# Approximate values from a learned model for materials that may not exist (not first-principles results)

the (110) Ag<sub>2</sub>AuRhSe<sub>4</sub> surface (Pbam, orthorhombic) was studied in ML-DFT (r2SCAN), where its surface energy per unit area equals 0.43 J/m².
the (100) CuPO<sub>3</sub> surface (P2<sub>1</sub>/c, monoclinic) was studied in ML-DFT (r2SCAN), where its surface energy per unit area equals 0.26 J/m².
The (111) surface of Sr4In2S5 (Fmm2) was studied in ML-DFT (r2SCAN), where its surface energy per unit area equals 0.43 J/m².
the (001) Ta<sub>3</sub>Ti<sub>2</sub>Cr<sub>2</sub>N<sub>7</sub> surface (C2/m, monoclinic) was studied in ML-DFT (r2SCAN), where its surface energy per unit area equals 1.70 J/m².
the (107) Ruddlesden–Popper SrDy<sub>2</sub>Al<sub>2</sub>O<sub>7</sub> surface was studied in ML-DFT (r2SCAN), where its surface energy per unit area equals 1.59 J/m².
Within ML-DFT (r2SCAN), the (112) SrVO<sub>2</sub>N surface (I4/mcm, tetragonal) is found to have a surface energy per unit area of 0.87 J/m².
the (102) SrCaMnS<sub>3</sub> surface (Pnma, orthorhombic) was studied in ML-DFT (r2SCAN), where its surface energy per unit area equals 0.66 J/m².
Within ML-r2SCAN+rVV10, the (10-11) NiGeP<sub>2</sub>S<sub>6</sub> surface (R3, rhombohedral) is found to have a surface energy per unit area of 0.29 J/m².
Within ML-DFT (r2SCAN), the (20-1) surface of Gd2Si2O7 (C2/m) is found to have a surface energy per unit area of 1.13 J/m².
Within ML-r2SCAN+rVV10, the (001) Cs<sub>2</sub>Pt<sub>3</sub>Se<sub>4</sub> surface (Fmmm, orthorhombic) is found to have a surface energy per unit area of 0.18 J/m².
Within ML-DFT (r2SCAN), the (11-21) BaMg<sub>5</sub> surface (P6/mmm, hexagonal) is found to have a surface energy per unit area of 0.68 J/m².
Within ML-r2SCAN+U, the (021) Sc<sub>3</sub>Cr<sub>2</sub>Si<sub>3</sub>O<sub>2</sub>F<sub>23</sub> surface (C2, monoclinic) is found to have a surface energy per unit area of 0.74 J/m².